Estimated by a model fitted to DFT

compound; symmetry; system; theory; remark; result
α-Al2O3; R-3c; complex of Fe replacing an Al atom and Na at an Al site; ML-predicted HSE06; shallow levels aren't counted; transition level below conduction band (-1/-2) 5.95 eV
monoclinic HfO2; P21/c; nearest-neighbor pair of an extra, interstitial Fe atom and a F atom occupying an O site; ML-HSE06; shallow levels aren't counted; location of ε(+3/+2) above the valence band edge 2.09 eV
4H-SiC; -; nearest-neighbor pair of Lu on the C site and a Hf_Si substitution; surrogate HSE06; shallow levels aren't counted; E_C − ε(+1/0) 1.52 eV
silicon; -; Co_Si–V_Si complex in charge state +1; ML-estimated r2SCAN; -; migration barrier 1.27 eV